{"formula": "AgAlS2", "sg": "Pmmn", "case": "Ag migration by the vacancy mechanism, charge: 1, path: the easiest", "xc": "ML-HSE06 on a learned potential's paths", "diffusion barrier [eV]": 0.26}
{"formula": "BeV₂O₆", "sg": "C2/m", "case": "Be interstitial migration, ion charge: 2, path: the easiest", "xc": "ML-HSE06 on a learned potential's paths", "diffusion barrier [eV]": 0.66}
{"formula": "BeO", "sg": "P4/nmm", "case": "O vacancy hopping, path: the easiest", "xc": "ML-r2SCAN+rVV10 on a learned potential's paths", "diffusion barrier [eV]": 1.93}
{"formula": "C₆H₈BaO₁₀S₂", "sg": "P-1", "case": "H vacancy hopping, ion charge: 2, path: the easiest", "xc": "ML-r2SCAN on a learned potential's paths", "diffusion barrier [eV]": 0.74}
{"formula": "Ra2SnO4", "sg": "I4/mmm", "case": "O migration by the vacancy mechanism, charge: -2, path: the easiest", "xc": "ML-r2SCAN on a learned potential's paths", "diffusion barrier [eV]": 0.61}
{"formula": "YNbO₄", "sg": "C2/m", "case": "O vacancy hopping, ion charge: -2, path: the easiest", "xc": "ML-HSE06 on a learned potential's paths", "diffusion barrier [eV]": 0.55}
{"formula": "SnC", "sg": "P-1", "case": "Sn vacancy hopping, path: the easiest", "xc": "ML-r2SCAN on a learned potential's paths", "diffusion barrier [eV]": 0.90}
{"formula": "RuFe₃", "sg": "P6₃/mmc", "case": "Fe vacancy hopping, path: the easiest", "xc": "ML-r2SCAN on a learned potential's paths", "diffusion barrier [eV]": 1.07}
{"formula": "AgCaGaSe₃", "sg": "Cm", "case": "Ag interstitial migration, ion charge: 1, path: the easiest", "xc": "ML-HSE06 on a learned potential's paths", "diffusion barrier [eV]": 0.09}
{"formula": "RbLaTeSe", "sg": "R3m", "case": "Te interstitial migration, ion charge: 2, path: the easiest", "xc": "ML-HSE06 on a learned potential's paths", "diffusion barrier [eV]": 0.34}
{"formula": "Rb₃TaS₄", "sg": "I-43m", "case": "Rb vacancy hopping, ion charge: 1, path: the easiest", "xc": "ML-r2SCAN+rVV10 on a learned potential's paths", "diffusion barrier [eV]": 0.37}
{"formula": "Cs₃NaW₂S₈", "sg": "P-3m1", "case": "S interstitial migration, path: the easiest", "xc": "ML-HSE06 on a learned potential's paths", "diffusion barrier [eV]": 0.62}
{"formula": "CdCrO₂", "sg": "R-3m", "case": "O vacancy hopping, path: the easiest", "xc": "ML-r2SCAN+U on a learned potential's paths", "diffusion barrier [eV]": 2.24}
{"formula": "Sc₆Si₉WO₂₄", "sg": "Fd-3m", "case": "O vacancy hopping, ion charge: -2, path: the easiest", "xc": "ML-HSE06 on a learned potential's paths", "diffusion barrier [eV]": 1.21}
{"formula": "Ca3B2N4", "sg": "Cmce", "case": "Ca migration by the interstitial mechanism, charge: 2, path: the easiest", "xc": "ML-HSE06 on a learned potential's paths", "diffusion barrier [eV]": 0.65}
{"formula": "MnRu", "sg": "P-1", "case": "Mn vacancy hopping, path: the easiest", "xc": "ML-r2SCAN on a learned potential's paths", "diffusion barrier [eV]": 1.20}
{"formula": "BaHf₂O₅", "sg": "C2/m", "case": "Ba vacancy hopping, ion charge: 2, path: the easiest", "xc": "ML-HSE06 on a learned potential's paths", "diffusion barrier [eV]": 2.18}
{"formula": "V", "sg": "P6/mmm", "case": "V migration by the vacancy mechanism, path: the easiest", "xc": "ML-r2SCAN on a learned potential's paths", "diffusion barrier [eV]": 0.39}
{"formula": "Ba3Al2Ge4", "sg": "C2/m", "case": "Ge migration by the vacancy mechanism, path: the easiest", "xc": "ML-r2SCAN on a learned potential's paths", "diffusion barrier [eV]": 1.33}
{"formula": "cubic BSb", "case": "B interstitial migration, ion charge: 3, path: the easiest", "xc": "ML-r2SCAN+rVV10 on a learned potential's paths", "diffusion barrier [eV]": 0.73}
{"formula": "AgRhO2", "sg": "R-3m", "case": "Ag migration by the vacancy mechanism, charge: 1, path: the easiest", "xc": "ML-HSE06 on a learned potential's paths", "diffusion barrier [eV]": 0.58}
{"formula": "Ti₅Si₂N₈", "sg": "R-3m", "case": "N interstitial migration, path: the easiest", "xc": "ML-r2SCAN on a learned potential's paths", "diffusion barrier [eV]": 1.49}
{"formula": "ZnAl₅", "sg": "P4/mmm", "case": "Zn vacancy hopping, path: the easiest", "xc": "ML-r2SCAN on a learned potential's paths", "diffusion barrier [eV]": 0.76}
{"formula": "Mg₅Nb₄O₁₅", "sg": "P-3m1", "case": "Mg vacancy hopping, ion charge: 2, path: the easiest", "xc": "ML-HSE06 on a learned potential's paths", "diffusion barrier [eV]": 1.09}